Estimated by a model fitted to DFT

anatase (TiO2), vanadium interstitial complexed with silicon replacing oxygen by ML-HSE06 hybrid DFT → binding energy (positive if they attract) (Si_O(-1) + vanadium_i(+1) → Si_O–vanadium_i(0)) 1.03 eV
α-quartz GeO2 [P3121, No. 152], Cr_i–Si_O pair by estimated HSE06 hybrid DFT → binding energy (positive if they attract) (Si_O(-1) + Cr_i(+1) → Si_O–Cr_i(0)) 3.09 eV
rutile SnO2, Si_O–Mo_Sn pair by ML-HSE06 hybrid DFT → binding energy (positive if they attract) (between neutral defects) 2.05 eV
zinc-blende InP [F-43m], W on In's site next to a vacancy of In by estimated HSE06 hybrid DFT → binding energy (positive if they attract) (between neutral defects) 2.8 eV
monoclinic ZrO2 [P21/c, No. 14], Si_Zr–Fe_Zr pair by ML-predicted HSE06 hybrid DFT → binding energy (positive if they attract) (Fe_Zr(-2) + Si_Zr(0) → Fe_Zr–Si_Zr(-2)) 0.4 eV
MgO [Fm-3m], Ag on Mg's site next to Cu on Mg's site by ML-estimated HSE06 hybrid DFT → binding energy (positive if they attract) (Ag_Mg(-1) + Cu_Mg(-1) → Ag_Mg–Cu_Mg(-2)) -0.23 eV
zinc-blende GaAs [F-43m, No. 216], Si_Ga–Re_Ga pair by surrogate HSE06 hybrid DFT → binding energy (positive if they attract) (Re_Ga(0) + Si_Ga(+1) → Re_Ga–Si_Ga(+1)) 0.08 eV
alpha-Al2O3 [R-3c], P on O's site next to Sc on Al's site by surrogate HSE06 hybrid DFT → binding energy (positive if they attract) (P_O(+3) + Sc_Al(0) → P_O–Sc_Al(+3)) 0.74 eV
beta-Si3N4, Si_N–Fe_Si pair by ML-HSE06 hybrid DFT → binding energy (positive if they attract) (Fe_Si(0) + Si_N(+1) → Fe_Si–Si_N(+1)) 2.87 eV
zincite (ZnO), Zn_i–Fe_Zn pair by surrogate HSE06 hybrid DFT → binding energy (positive if they attract) (Fe_Zn(+1) + Zn_i(+2) → Fe_Zn–Zn_i(+3)) -0.67 eV
α-GaN, Zr_Ga–Si_N pair by surrogate HSE06 hybrid DFT → binding energy (positive if they attract) (Si_N(+1) + Zr_Ga(+1) → Si_N–Zr_Ga(+2)) -0.39 eV
cubic In2O3, Sn_In–Lu_In pair by surrogate HSE06 hybrid DFT → binding energy (positive if they attract) (Lu_In(0) + Sn_In(+1) → Lu_In–Sn_In(+1)) 0.01 eV